Task: estimate the ML-r²SCAN result for AuPb3SbS5 (Cm) (absolute temperature 300 K).
Answer: phonon frequency below which 90% of the heat is carried 104 1/cm

Task: estimate the ML-r2SCAN+rVV10 result for SnSrGeAs2 (R3) (absolute temperature 300 K).
Answer: phonon frequency below which 90% of the heat is carried 87 1/cm

Q: What does ML-r2SCAN+rVV10 give for Al2SeF4 (C2/m) (absolute temperature 300 K)?
A: The phonon frequency below which 90% of the heat is carried is 266 1/cm.

Q: What does ML-r²SCAN give for Al4In2GeTe4S6 (P21) (at 300 K)?
A: The phonon frequency below which 90% of the heat is carried is 68 1/cm.